Estimated by a model fitted to DFT

When Vac_O–La_Al in theta-aluminum(III) oxide is calculated with ML-predicted HSE06, the binding energy Eb (positive = bound) for (La_Al-Vac_O)^1- from La_Al^0 + Vac_O^1- is 1.31 eV.
We ran surrogate HSE06 on N_i–C_Si in hafnon (hafnium(IV) silicate) and found that its binding energy Eb (positive = bound) for EF at the CBM is -0.73 eV.
When Sc_Hf–N_O in polar orthorhombic hafnium(IV) oxide in Pca21 is calculated with surrogate HSE06, the binding energy Eb (positive = bound) for (N_O-Sc_Hf)^4+ from N_O^5+ + Sc_Hf^1- is 1.57 eV.
We ran surrogate HSE06 on Cu_Zn–As_Zn in wurtzite zinc monoxide in P63mc and found that its binding energy Eb (positive = bound) for (As_Zn-Cu_Zn)^3+ from As_Zn^3+ + Cu_Zn^0 is 0.19 eV.
We ran surrogate HSE06 on C_i–S_Ge in diamond-cubic germanium in Fd-3m and found that its binding energy Eb (positive = bound) for (S_Ge-C_i)^0 from S_Ge^0 + C_i^0 is 2.15 eV.
When S on O's site next to Ta on Cu's site in Cu2O in Pn-3m is calculated with ML-predicted HSE06, the binding energy Eb (positive = bound) for (S_O-Ta_Cu)^2+ from S_O^0 + Ta_Cu^2+ is -0.02 eV.
We ran surrogate HSE06 on C on Zr's site next to Ca on Zr's site in monoclinic ZrO2 in P21/c and found that its binding energy Eb (positive = bound) for (C_Zr-Ca_Zr)^6- from C_Zr^4- + Ca_Zr^2- is -0.89 eV.
We ran surrogate HSE06 on Y_Al–Mn_Al in wurtzite aluminium nitride in P63mc and found that its binding energy Eb (positive = bound) for (Mn_Al-Y_Al)^2+ from Mn_Al^2+ + Y_Al^0 is 0.17 eV.
We ran ML-estimated HSE06 on Vac_Zn–Zn_Ga in indium gallium zinc oxide (InGaZnO4) in P2/m (ordered alloy) and found that its binding energy Eb (positive = bound) for (Zn_Ga-Vac_Zn)^3- from Zn_Ga^1- + Vac_Zn^2- is -0.69 eV.
We ran estimated HSE06 on Cu_i–C_i in cubic diamond (carbon) and found that its binding energy Eb (positive = bound) for (C_i-Cu_i)^0 from C_i^0 + Cu_i^0 is 3.78 eV.
When Re_Ga–Mn_Ga in α-gallium mononitride is calculated with estimated HSE06, the binding energy Eb (positive = bound) for neutral pair from neutral constituents is 1.88 eV.
When Cl on P's site next to Zr on Ga's site in zinc-blende GaP in F-43m is calculated with estimated HSE06, the binding energy Eb (positive = bound) for (Cl_P-Zr_Ga)^1+ from Cl_P^0 + Zr_Ga^1+ is 0.78 eV.